Predictions of a model fitted to DFT for materials that may not exist.

With ML-DFT (r2SCAN), we obtain for La2Zr2O7 (Cmc21) an effective electron mass in the c direction of 3.2 m_e.